Estimates for ideal, clean interfaces

Task: estimate the surrogate r2SCAN+rVV10 result for P63/mmc Tc(10-11) on Pna21 ZnSiN2(010) (remark: this method failed a lab check: work of separation).
Answer: work of separation 3.04 J m⁻²

Task: estimate the surrogate r2SCAN+rVV10 result for I4/mcm Ta2Ni(110) on I4/mcm Ta2B(001).
Answer: work of separation 5.3 J m⁻²

Q: What does surrogate r2SCAN+rVV10 give for Be(0001) grown on Nb2B3(010)?
A: The work of separation is 3.89 J m⁻².

Q: What does surrogate r2SCAN+rVV10 give for F-43m ZnTe(111)B on P-421m BaSe3(100)?
A: The work of separation is 0.49 J m⁻².